Properties predicted by machine learning for known or invented materials (not simulated directly)

Bi2 Pt9 Rh9 Sn2 Sr2 in P3 / ML-DFT-r2SCAN / plasma frequency: 2.38 eV
Ba0.5Sr0.5TiO3/PbTiO3 on BaSn0.5Ti0.5O3(001) / an ML model of a dielectric-dependent hybrid + SOC (remark: this method failed a lab check) / electron barrier from the first layer into the second: -0.01 eV
(1 0 3)-oriented In3 Nb12 V1 surface in Pmmm / ML-DFT-r2SCAN / surface energy: 2.21 J/m2
Ag (111) in contact with rutile-structured GeO2 (110) / ML-r²SCAN+rVV10 (remark: this method failed a lab check) / work of separation: 1.02 J/m²